Approximate values from a learned model for known or invented materials

ML-r2SCAN+rVV10 run on (10-11) Al2Si2Ge3Te6S4 surface (#188), from the bulk band edges finished: ionization potential = 5.39 eV
ML-r2SCAN+rVV10 run on Hf3O3Sb2 (Cmcm), (110) surface finished: surface energy = 0.92 J/m²
ML-r2SCAN run on CaLaMgZn (F-43m) finished: plasma frequency = 3.75 eV
ML-r2SCAN+rVV10 run on Er5YSb2As (#121) finished: bulk modulus = 72 GPa
ML-r2SCAN run on MnFe3O2 (Pm), (12-1) surface finished: adsorption energy of COOH by r2SCAN = -1.55 eV
ML-r2SCAN with HSE06's shift run on amorphous Si0.95Hf0.05O0.8N0.8 (remark: a learned potential made the glass; this method failed a lab check) finished: estimated Tauc gap = 4.45 eV
ML-r2SCAN run on (30-31) ordered SmSi1.5Ge1.5NiPt surface (#191) finished: surface energy = 1.23 J/m²
ML-RPBE run on (010) Al2Ge surface (#63) finished: adsorption energy of H by RPBE = 0.22 eV
ML-r2SCAN with HSE06's shift run on amorphous Hf0.63La0.37O0.926N0.592 (remark: a learned potential made the glass; this method failed a lab check) finished: estimated Tauc gap = 3.36 eV
ML-r2SCAN run on Y2Sc2TcP2Os (#146) finished: estimated band gap = 0.00 eV
ML-r2SCAN+rVV10 run on Cd2CuMgTe4 (#82) finished: shear modulus = 9.7 GPa
ML-r2SCAN with HSE06 band edges run on Nb3Ir/SiGe(001) stack (remark: this method failed a lab check) finished: electron barrier = 0.57 eV
ML-r2SCAN run on Ir (#225), isolated Sn solute atom finished: heat of solution from its element = 0.57 eV
ML-r2SCAN run on Nd2ZrAl7ZnSi2Ni7 (#65) finished: resistivity at 300 K = 18.6 μΩ cm
ML-r2SCAN with HSE06 band edges run on Gd2Mo3O12 (P213), interstitial O (remark: further charges may be stable) finished: transition level above valence band (+1/0) = 1.67 eV
ML-r2SCAN run on RuRe2N (#187), neutral nitrogen monovacancy (V_{N}), N-rich chemical potentials finished: defect formation energy = 1.63 eV